A fitted model's guesses for real and hypothetical materials.

Calculations on Na4CaAs2 (R-3m) with ML-r2SCAN+rVV10 yield a theoretical density of 2.76 g/cm³.

Calculations on PbFCl-type CaHBr with ML-r2SCAN+rVV10 yield a vibrational Helmholtz energy A_vib at 200 K of 57.0 meV/atom.

Calculations on Ca3CoO4 (P3m1) with ML-r2SCAN+U yield an E(lowest non-FM order) − E(FM) of -6 meV per magnetic atom.

Calculations on SbAsSe4 (Cm) with ML-r2SCAN+SOC yield a spin-splitting energy ΔE (VB) of 67.77 meV.

With ML-DFT-r2SCAN, we obtain for PdGa15 (P4/mmm) a K/μ of 5.51.

Calculations on Ca3Nb2Cr4Ga4W8 (Cmmm) with ML-DFT-r2SCAN yield a mean atomic volume of 17.9 A^3/atom.

With ML-r2SCAN+rVV10, we obtain for In2TeSe2 (C2/m) a longitudinal acoustic velocity of 2.73 km s⁻¹.

Calculations on Ba3Ca3TcNi6Pd5 (Amm2) with ML-DFT-r2SCAN yield an average interband ε₂ between 800 and 2500 nm of 34.0.

Calculations on SrCu2SbS4 (I-42m) with ML-DFT-r2SCAN yield an A^U of 1.74.

Calculations on CaCrAl5 (P4/mmm) with ML-DFT-r2SCAN yield an interband part of Im ε(ω) at a photon energy of 0.75 eV of 32.5.

With ML-DFT-r2SCAN, we obtain for Ca2LaIr (P3m1) a predicted E_g^SOC of 0.00 eV.

With ML-DFT-r2SCAN, we obtain for BaZrWN4 (P21/m) a cohesive energy (E_coh) of 6.15 eV atom⁻¹.

Calculations on SrHf2ScTi6N4 (P4/nmm) with ML-DFT-r2SCAN yield a C11 of 275 GPa.

With ML-DFT-r2SCAN, we obtain for BeFeAsO (P4/nmm) an interband part of Im ε(ω) at a photon energy of 5 eV of 5.73.

With ML-r2SCAN+rVV10, we obtain for Cs2S (Fm-3m) (at 300 K) a median heat-carrier speed of 1.42 km s⁻¹.

With ML-DFT-r2SCAN, we obtain for Sr6In2Sb3AuO18 (P21/c) a formation energy E_f calculated with spin–orbit coupling (SOC) of -2.24 eV atom⁻¹.

With ML-r2SCAN+rVV10, we obtain for glassy Nb–La–Zr–O (13.5 at.% Nb, 10.5 at.% La, 8.9 at.% Zr and 67.2 at.% O) (remark: a learned potential made the glass) a mean bond length of 2.217 angstrom.

Calculations on RaMgCrF7 (P21/c) with ML-r2SCAN+U yield an elastic modulus of 87 GPa.

Calculations on AgHg2AlSe4 (I-42m) with ML-DFT-r2SCAN yield a vibrational Helmholtz energy A_vib at 50 K of 22.2 meV/atom.

With ML-DFT-r2SCAN, we obtain for eta-carbide-type Zr4Pt2O a ħω_p (intraband, unscreened) of 1.73 eV.

With ML-r2SCAN+rVV10, we obtain for Y3RuSb4 (Pbcm) a theoretical density of 6.92 g/cm³.

Calculations on K2NaAsP2 (Ibam) with ML-r2SCAN and r2SCAN+rVV10 yield a RI of 2.29.

Calculations on Y2Li3Ir2 (C2/m) with ML-DFT-r2SCAN yield an interband part of Im ε(ω) at a photon energy of 2 eV of 18.2.

Calculations on In4GePbS8 (P-1) with ML-r2SCAN shifted to the HSE06 gap yield a c-axis refractive index at 589 nm of 3.15.

With ML-r2SCAN+rVV10, we obtain for ordered Hg0.6Zn0.4S (P63mc) a net magnetic moment μ of 0.000 μ_B/atom.

With ML-DFT-r2SCAN, we obtain for LiRbWS4 (P21/m) a r2SCAN band gap without spin-orbit coupling of 2.06 eV.

With ML-r2SCAN+SOC, we obtain for B3AsO3 (I4/m) a spin-splitting parameter α of the conduction band of 0.0000 eV Å.

With ML-DFT-r2SCAN, we obtain for CaPt6Ga (R-3m) a dielectric loss factor ε″ at 633 nm wavelength of 23.7.

With ML-r2SCAN+rVV10, we obtain for VPdZrP2 (Pnma) a magnetic polarization J of 0.009 T.

With ML-DFT-PBEsol, we obtain for Sc9SrTaW5O32 (P2) a net magnetic moment μ of 0.000 μ_B/atom.

Calculations on Y2RhSb2 (P63/mmc) with ML-DFT-r2SCAN yield a ρλ product along the best axis of 21.5 ×10⁻¹⁶ Ω m².

Calculations on Cs2AgVF6 (I4/mmm) with ML-r2SCAN shifted to the HSE06 gap yield a c-axis refractive index at 589 nm of 1.61.